Machine-learning estimates, not calculations

P6/mmm NbB2(10-11) on P63/mmc Re(0001) by estimated r2SCAN+rVV10 → separation work 4.1 J m-2
I4/mcm Fe2B(101) on I4/mcm Mo2B(211) by estimated r2SCAN+rVV10 → separation work 4.6 J m-2
Fm-3m Al(110) on Fd-3m LaMg2(100) by estimated r2SCAN+rVV10 → separation work 2.3 J m-2
hexagonal NiSb (10-11) on top of cubic ScAs (100) by estimated r2SCAN+rVV10 → separation work 1.7 J m-2
Fm-3m SrO(100) on R-3m Ba2NF(10-14) by estimated r2SCAN+rVV10 → separation work 0.5 J m-2
cubic Nb (110) on top of orthorhombic BaPdS2 (110) by estimated r2SCAN+rVV10 (remark: this method failed a lab check: work of separation) → separation work 2.7 J m-2
Pm-3m YAg(100) on P6/mmm YCu5(10-10) by estimated r2SCAN+rVV10 → separation work 3 J m-2
rhombohedral PdCoO2 (01-15) on top of cubic Pd (100) by estimated r2SCAN+rVV10 → separation work 2.8 J m-2
tetragonal VNi3 (112) on top of cubic RbI (110) by estimated r2SCAN+rVV10 (remark: this method failed a lab check: work of separation) → separation work 0.6 J m-2
Al3Sc (111)/ZrSi2 (001) by estimated r2SCAN+rVV10 (remark: this method has passed no lab check, and failed one on pairs that react) → ideal work of separation (W_sep) 2.3 J m-2
P63/mmc Tb(0001) on P63/mmc Sm(0001) by estimated r2SCAN+rVV10 → separation work 2.6 J m-2
AgMg(110) on O-ended PtCoO2(0001) (delafossite structure) by estimated r2SCAN+rVV10 (remark: this method has passed no lab check, and failed one on pairs that react) → ideal work of separation (W_sep) 3.9 J m-2
hexagonal Tb (10-10) on top of hexagonal Ti3AlC2 (0001) by estimated r2SCAN+rVV10 → separation work 2.9 J m-2
cubic Cu (111) on top of tetragonal MnIr (101) by estimated r2SCAN+rVV10 → separation work 3.5 J m-2
monoclinic NbSb2 (10-1) on top of cubic Rh (110) by estimated r2SCAN+rVV10 → separation work 3.4 J m-2
Pm-3m YMg(111) on P63/mmc Hf2S(0001) by estimated r2SCAN+rVV10 → separation work 2.7 J m-2